These calculated values have been blurred a little, so none is exact.

The table lists the approximate r2SCAN with HSE06 band edges Φ_Bn for the GaP(100)–YZn3 interface (remark: this method failed its lab check) as about 0.25 eV.
The predicted Φ_Bn for TiSi2 on Si(111), with segregated H (remark: this method failed its lab check), using approximate r2SCAN with HSE06 band edges, is about 0.42 eV.
The approximate r2SCAN with HSE06 band edges data give the Φ_Bn for Zr2Si on Si(111), with segregated Pd (remark: this method failed its lab check) as about 0.8 eV.
System: CaGe on InGaP2(001) (remark: this method failed its lab check); functional: approximate r2SCAN with HSE06 band edges; Φ_Bn: about 0.35 eV.
Using approximate r2SCAN with hybrid band edges, we find that the conduction band offset (insulator minus the semiconductor) for La0.9Si0.1O1.55 on a 4H-SiC substrate (remark: a learned potential made the glass; this method failed a lab check: barrier for electrons) is about 0.6 eV.
Turning to I4/mmm MoSi2(110) on Imma MgB7(001) (remark: this method failed a lab check: a barrier's change between two metals on one substrate), the approximate r2SCAN+rVV10 with HSE06 band edges Φ_Bn amounts to 0.70 eV.
For Cr(110) on LaInO3(100), the Φ_Bn at the approximate r2SCAN+rVV10 with HSE06 band edges level of theory is 0.83 eV.
The Φ_Bn obtained with approximate r2SCAN with HSE06 band edges for the CdSe(0001)–Pt2Si interface (remark: this method failed a lab check: a barrier's change between two contacts on one III–V crystal; this method failed a lab check: a barrier's change between two nitrides or other such compounds on Si or Ge) is about 0.11 eV.
When MgB4(101) (Pnma) covered by ThRh3(100) (Pm-3m) (remark: this method failed a lab check: a barrier's change between two metals on one substrate) is treated with approximate r2SCAN+rVV10 with HSE06 band edges, the Φ_Bn is about 0.74 eV.
At the approximate r2SCAN+rVV10 with HSE06 band edges level, the Φ_Bn for SiO2(001) (I-42d) covered by TaNi2(001) (I4/mmm) (remark: this method failed a lab check: a barrier's change between two metals on one substrate) is 3.58 eV.
Next is InGaN2(010) (Pmc21) [wurtzite (10-10)] covered by MgCu2(100) (Fd-3m) (remark: this method failed a lab check: a barrier's change between two metals on one substrate), where approximate r2SCAN+rVV10 with HSE06 band edges puts the Φ_Bn at about 0.17 eV.
As for the Ga2AsSb(001)–NbRh3 interface (remark: this method failed its lab check), the Φ_Bn with approximate r2SCAN with HSE06 band edges comes out at 0.00 eV.
Within approximate r2SCAN with HSE06 band edges, the Φ_Bn for the AlGaAs2(110)–Ga interface (remark: this method failed a lab check: a barrier's change between two contacts on one III–V crystal; this method failed a lab check: a barrier's change between two nitrides or other such compounds on Si or Ge) comes to 1.3 eV.
Q: What is the approximate r2SCAN+rVV10 with HSE06 band edges Φ_Bn for Rh(001) on ZrSiO4(101) (zircon structure)? A: about 3.03 eV.
With approximate r2SCAN with hybrid band edges, the conduction band offset (insulator minus the semiconductor) for amorphous Y0.6Ti0.4O1.7 on GaN (remark: a learned potential made the glass; this method failed a lab check: barrier for electrons) is about 1.67 eV.
As for the Si(111)–RhSi interface, with As segregation (remark: this method failed its lab check), the Φ_Bn with approximate r2SCAN with HSE06 band edges comes out at about 0.37 eV.
In this work, the Φ_Bn for Bi on β-Ga2O3(-201) (remark: this method failed its lab check) at the approximate r2SCAN with HSE06 band edges level is 0.70 eV.
